Estimates, from a fitted model

ML-estimated shear modulus [gigapascals]
cesium hydrogen sulfide: 7.3
RbF0.95Cl0.05: 12
SiMo2 [Pbcn]: 120
Mg3Sb1.98Te0.02: 15
Er5Si3 [I4/mcm]: 55
TmRh2B2C: 60
HfSi3: 100
YGe2 [P6222]: 38